ML estimates for known or invented materials (not simulated directly):

With ML-HSE06 with spin-orbit coupling where it matters, over all directions, we obtain for InCdS3 in R-3 (carriers: electrons) an electron effective mass of 0.3 mₑ. Calculations on Rb3TlTi2Se6 in C2/m, no. 12 with ML-r²SCAN+rVV10 yield an electron effective mass of 3 mₑ. Calculations on C14H12BrNO in Pc, no. 7 with ML-r²SCAN+rVV10 yield an electron effective mass of 6 mₑ. Calculations on CsLiY2S4 in Cmcm, no. 63 with ML-r²SCAN+rVV10 yield an electron effective mass of 0.6 mₑ. Calculations on VSb3P6S8O16 in C2/c, no. 15 with ML-DFT-r2SCAN yield an electron effective mass of 25 mₑ. Calculations on Fr2PtSe2 in Cmcm, no. 63 with ML-r²SCAN+rVV10 yield an electron effective mass of 1.3 mₑ. With ML-r²SCAN+rVV10, we obtain for Al7Tl7BrF31 in P-1, no. 2 an electron effective mass of 2.0 mₑ. With ML-DFT-r2SCAN, we obtain for PbBe15O16 in P3 an electron effective mass of 1.1 mₑ. Calculations on Sr3AgNbS6 in R-3c, no. 167 with ML-r²SCAN+rVV10 yield an electron effective mass of 0.9 mₑ. Calculations on Sr3SbAs in Pmmn with ML-r²SCAN+rVV10 yield an electron effective mass of 0.4 mₑ. With ML-r²SCAN+U, we obtain for NiCrO3(SeO4) in P21 an electron effective mass of 10 mₑ. Calculations on Ca3Sn2O7 in Cmc21, no. 36 with ML-r²SCAN+U yield an electron effective mass of 0.4 mₑ. Calculations on NaIn(IO3)4 in P21/c, no. 14 with ML-r²SCAN+rVV10 yield an electron effective mass of 1.7 mₑ. With ML-r²SCAN+rVV10, we obtain for C16H10F2N2 in P21/c, no. 14 an electron effective mass of 4 mₑ. Calculations on LiTiO2F in C2/m, no. 12 with ML-r²SCAN+rVV10 yield an electron effective mass of 4 mₑ. Calculations on Y3AlTe6 in Cmc21, no. 36 with ML-r²SCAN+rVV10 yield an electron effective mass of 0.6 mₑ. Calculations on LiGeSe2 in P-1, no. 2 with ML-DFT-r2SCAN yield an electron effective mass of 0.4 mₑ. With ML-DFT-r2SCAN, we obtain for CsZn4As3O12 in R3, no. 146 an electron effective mass of 0.4 mₑ. With ML-r²SCAN+rVV10, we obtain for C18H15BrN4O2 in P-1, no. 2 an electron effective mass of 8 mₑ. With ML-r²SCAN+rVV10, we obtain for C12Ag8Ir2NaO8P in P-1, no. 2 an electron effective mass of 1.3 mₑ. With ML-r²SCAN+U, we obtain for Li2MgCoF6 in P21/c, no. 14 an electron effective mass of 48 mₑ. With ML-r²SCAN+rVV10, we obtain for Cs2K2GeBr8 in P-1 an electron effective mass of 1.1 mₑ. With ML-r²SCAN+U, we obtain for CoTiO3 in Cmcm, no. 63 an electron effective mass of 2.5 mₑ. With ML-r²SCAN+U, we obtain for Al2Mo4O9 in Pbam, no. 55 an electron effective mass of 3 mₑ. With ML-DFT-r2SCAN, we obtain for Gd2Mg2MoPbO9 in P-1, no. 2 an electron effective mass of 4 mₑ. With ML-DFT-r2SCAN, we obtain for Nd3Si2S8Br in C2/c, no. 15 an electron effective mass of 1.6 mₑ. Calculations on LaZr2F11 in P21 with ML-DFT-r2SCAN yield an electron effective mass of 15 mₑ. With ML-r²SCAN+U+rVV10, we obtain for RbMnRhCl6 in P312, no. 149 an electron effective mass of 8 mₑ. With ML-r²SCAN+U, we obtain for GeV2MoO10 in P21, no. 4 an electron effective mass of 3 mₑ. Calculations on Ba8AsP3Cl4 in R3 with ML-r²SCAN+rVV10 yield an electron effective mass of 0.6 mₑ. With ML-r²SCAN+rVV10, we obtain for Rb2LiNbSe4 in Fddd, no. 70 an electron effective mass of 1.6 mₑ. Calculations on LaGdYInO6 in P-3m1, no. 164 with ML-DFT-r2SCAN yield an electron effective mass of 0.5 mₑ.